Approximate values: calculated results with some random noise added.

Property: metastable transition level above valence band (0/-1); system: a $\mathrm{Ca_{Hf}}$ center in monoclinic HfO$_2$ (remark: the host may rearrange around Ca_Hf(0)); approximate HSE06 hybrid DFT value: 1.3 eV.
Modelling a $\mathrm{C_{O}}$-$\mathrm{Hf_{In}}$ pair in bixbyite In$_2$O$_3$ (#206) (remark: C_O–Hf_In(+2) has rearranged away from the named sites) with approximate HSE06 hybrid DFT, one finds that the metastable transition level above valence band (+2/+1) is about 2.19 eV.
The approximate PBE0 prediction for the metastable transition level above valence band (+1/0) of a vacancy of Ga next to a vacancy of O in InGaZnO4 (P2/m, an ordered alloy) is 1.37 eV.
The predicted metastable transition level above valence band (0/-1) for a $\mathrm{Li_{i}}$ center in m-HfO$_2$ (remark: some electrons of Li_i(-1) may be the host's own), using approximate PBE0, is about 5.94 eV.
Turning to a $\mathrm{V_{O}}$-$\mathrm{H_{i}}$ pair in wurtzite ZnO (#186) (remark: the atom fills the vacancy), the approximate HSE06 hybrid DFT metastable transition level above valence band (+2/+1) amounts to about -0.35 eV.
For the metastable transition level above valence band (-1/-2) for a $\mathrm{V_{Sn}}$-$\mathrm{H_{i}}$ pair in rutile SnO$_2$ (remark: v_Sn–H_i can rearrange into a lower defect), the approximate HSE06 hybrid DFT value is about 2.13 eV.
The approximate HSE06 hybrid DFT metastable transition level above valence band (0/-1) for a $\mathrm{N_{O}}$-$\mathrm{Si_{Hf}}$ pair in monoclinic HfO$_2$ (#14) is about 1.7 eV.
This section concerns a $\mathrm{C_{O}}$-$\mathrm{Ta_{Hf}}$ pair in HfO$_2$ (#29), whose metastable transition level above valence band (+2/+1) in approximate r2SCAN meta-GGA is 1.8 eV.
In the approximate r2SCAN meta-GGA description of a $\mathrm{F_{O}}$-$\mathrm{N_{O}}$ pair in zircon-type ZrSiO$_4$ (remark: the host may rearrange around F_O–N_O(-2)), the metastable transition level above valence band (-1/-2) is about 4.31 eV.
The approximate HSE06 hybrid DFT result for the metastable transition level above valence band (+1/0) of a $\mathrm{V_{Ge}}$-$\mathrm{V_{O}}$ pair in argutite (GeO$_2$) (remark: the host may rearrange around v_Ge–v_O(+1); v_Ge–v_O can rearrange into a lower defect) is 1.9 eV.
The entry for a $\mathrm{V_{Hf}}$-$\mathrm{Li_{i}}$ pair in baddeleyite-type HfO$_2$ records the approximate HSE06 hybrid DFT metastable transition level above valence band (-1/-2) as about 2.55 eV.
Within the approximate r2SCAN meta-GGA approximation, the metastable transition level above valence band (+2/+1) for a $\mathrm{V_{O}}$-$\mathrm{H_{i}}$ pair in alpha-quartz GeO$_2$ takes the value about 1.11 eV.
